## yttrium copper oxide (Y3CuO5) (P21/m), substitutional magnesium impurity at the yttrium site
ML-r2SCAN+rVV10 with HSE06 band edges results
remark: further charges may be stable
charge-state transition level (0/-) referenced to the VBM: 0.87 eV

## Na2Sc2Se3O (P21/m), Sr on Na's site
ML-HSE06 results
remark: further charges may be stable
charge-state transition level (0/-) referenced to the VBM: 2.61 eV